# Surrogate-model predictions for known or invented materials

Within ML-r2SCAN, monoclinic CoTiS3 (P21/m) is found to have a shear elastic modulus of 37.2 GPa. CdRh on amorphous HfO2 was studied in ML-r2SCAN (remark: a learned potential made the glass), where its ideal work of separation with unrelaxed surfaces equals 0.85 J/m². Within ML-r2SCAN+rVV10, Sb(0001)/ML BiOI is found to have a work of separation without relaxation of 0.23 J/m². Within ML-r2SCAN with HSE06 band edges, a V3Sn/O-terminated diamond(100) Schottky junction (remark: this method failed a lab check) is found to have an electron barrier height of 2.94 eV. Within ML-r2SCAN, monoclinic Li4Sr2MgSi2N6 (C2/m) is found to have a shear elastic modulus of 73 GPa. orthorhombic Cs5SbS4 (Cmc21) was studied in ML-r2SCAN, where its hole effective mass equals 7.6 m_0. Hf9V7N24 (R3) was studied in ML-r2SCAN, where its predicted bandgap equals 0.00 eV. monoclinic La11CoGe2 (C2/m) was studied in ML-r2SCAN, where its average linear thermal expansion coefficient at 300 K equals 11.4 ppm/K. Within ML-r2SCAN, Mg in Cu at 700 K is found to have a free energy of grain boundary segregation of -0.45 eV. YLuZn2Hg4O10 (P3m1) was studied in ML-r2SCAN+rVV10, where its predicted bandgap equals 0.09 eV. Within ML-r2SCAN, trigonal Mn2Al6Pd3Rh (P3m1) is found to have a shear elastic modulus of 62 GPa. the SrZrxGe1−xO3 (x = 0.25)/BaSnO3 heterojunction, strained to BaSn0.25Ti0.75O3 (001) was studied in an ML model of a dielectric-dependent hybrid + SOC (remark: this method failed a lab check), where its CBO (BaSnO3 − SrZr0.25Ge0.75O3) equals -1.50 eV. the GaAs1−xSbx (x = 0.9375)/GaAs1−xSbx (x = 0.1875) heterojunction, strained to GaAs (001) was studied in ML-HSE06 + SOC (remark: this method failed a lab check), where its VBO (GaAs0.0625Sb0.9375 − GaAs0.8125Sb0.1875) equals 0.80 eV. Al alloyed with Cl (T = 600 K) was studied in ML-r2SCAN, where its free energy of grain boundary segregation equals -1.41 eV. Within ML-r2SCAN+rVV10, a neutral S monovacancy (V(S)) in tetragonal CaZn3S4 (P-421m) (S-rich) is found to have a defect formation enthalpy ΔHf of 3.73 eV. Within ML-r2SCAN with HSE06 band edges, a F substitutional on Se (F(Se)) in tetragonal ordered Hg0.2Zn0.8Se (I-4m2) (in the growth that favours it most) (remark: further charges may be stable) is found to have a formation energy with the Fermi level at midgap of 1.07 eV.